Predictions of a model fitted to DFT for possibly hypothetical materials (not first-principles results).

Task: estimate the ML-HSE06 hybrid DFT result for a (1 0 1̄)-oriented surface of ZnP₂Cl (P2₁/c) (from the bulk band edges).
Answer: valence band maximum below the vacuum level 6.16 eV

Q: What does ML-r²SCAN+U+rVV10 give for a (0 1 0)-oriented surface of K₂CoCl₄ (P2₁/c) (from the bulk band edges)?
A: The valence band maximum below the vacuum level is 6.60 eV.

Task: estimate the ML-r2SCAN meta-GGA result for the (010) surface of CuMg2(VO4)2 (C2/c) (from the bulk band edges).
Answer: valence band maximum below the vacuum level 7.04 eV

Task: estimate the ML-r²SCAN+U result for a (1 0 2)-oriented surface of Ca₂NiMoO₆ (P4₁22) (from the bulk band edges).
Answer: valence band maximum below the vacuum level 6.36 eV

Q: What does ML-r²SCAN+rVV10 give for a (0 0 1)-oriented surface of BeCd₃S₄ (I4̄2m) (from the bulk band edges)?
A: The valence band maximum below the vacuum level is 5.77 eV.

Task: estimate the ML-HSE06 hybrid DFT result for the (110) surface of CrO2 (C2/c) (from the bulk band edges).
Answer: valence band maximum below the vacuum level 7.70 eV

Task: estimate the ML-HSE06 hybrid DFT result for a (0001)-oriented surface of Ac₂O₂Te (P3̄m1) (from the bulk band edges).
Answer: valence band maximum below the vacuum level 4.13 eV

Task: estimate the ML-HSE06 hybrid DFT result for a (0 0 1)-oriented surface of BaAu₂SiSe₄ (I222) (from the bulk band edges).
Answer: valence band maximum below the vacuum level 5.18 eV

Task: estimate the ML-r2SCAN meta-GGA result for a (0001)-oriented surface of CsY₃Hf₂O₉ (R3̄m) (from the bulk band edges).
Answer: valence band maximum below the vacuum level 3.63 eV

Task: estimate the ML-HSE06 hybrid DFT result for a (0 0 1)-oriented surface of Ca₃Zr₂O₇ (I4/mmm) (from the bulk band edges).
Answer: valence band maximum below the vacuum level 5.65 eV

Q: What does ML-r2SCAN meta-GGA give for a (1 0 0)-oriented surface of CdZrO₃ (Pnma) (from the bulk band edges)?
A: The valence band maximum below the vacuum level is 6.87 eV.

Task: estimate the ML-r2SCAN meta-GGA result for the (11-2) surface of CsOH (P21/c) (from the bulk band edges).
Answer: valence band maximum below the vacuum level 3.99 eV

Q: What does ML-r²SCAN+U give for a (1 1 0)-oriented surface of FeCd₂F₆ (P4₂/mnm) (from the bulk band edges)?
A: The valence band maximum below the vacuum level is 6.04 eV.

Q: What does ML-r2SCAN meta-GGA give for a (1 0 1)-oriented surface of La₂MoN₄ (Pnma) (from the bulk band edges)?
A: The valence band maximum below the vacuum level is 3.91 eV.

Task: estimate the ML-HSE06 hybrid DFT result for a (0 0 1)-oriented surface of C₁₂H₁₁N₃ (P2₁) (from the bulk band edges).
Answer: valence band maximum below the vacuum level 5.66 eV

Q: What does ML-HSE06 hybrid DFT give for a (101̄4)-oriented surface of TlGa₃(BO₃)₄ (R3̄c) (from the bulk band edges)?
A: The valence band maximum below the vacuum level is 8.74 eV.

Q: What does ML-r2SCAN meta-GGA give for the (100) surface of Sr2CoTaO6 (P-1) (from the bulk band edges)?
A: The valence band maximum below the vacuum level is 6.13 eV.

Q: What does ML-r²SCAN+rVV10 give for the (001) surface of Ba3PtS2 (Immm) (from the bulk band edges)?
A: The valence band maximum below the vacuum level is 4.32 eV.

Q: What does ML-r²SCAN+rVV10 give for a (0 0 1)-oriented surface of CeSBr (Pnma) (from the bulk band edges)?
A: The valence band maximum below the vacuum level is 5.22 eV.

Q: What does ML-HSE06 hybrid DFT give for a (0001)-oriented surface of Mn(H₂PO₂)₂ (R3̄) (from the bulk band edges)?
A: The valence band maximum below the vacuum level is 6.05 eV.

Task: estimate the ML-HSE06 hybrid DFT result for a (0 1 0)-oriented surface of Co₂O₃ (Fdd2) (from the bulk band edges).
Answer: valence band maximum below the vacuum level 7.71 eV

Q: What does ML-r²SCAN+U give for a (0 1 0)-oriented surface of CaWO₄ (Cmmm) (from the bulk band edges)?
A: The valence band maximum below the vacuum level is 7.09 eV.

Task: estimate the ML-HSE06 hybrid DFT result for a (1 1 0)-oriented surface of Na₂Ca₂NiH₆ (Pnma) (from the bulk band edges).
Answer: valence band maximum below the vacuum level 3.11 eV

Q: What does ML-HSE06 hybrid DFT give for a (0 1 0)-oriented surface of Er(SO₃)Cl (Pnma) (from the bulk band edges) (remark: 4f levels left out)?
A: The valence band maximum below the vacuum level is 8.60 eV.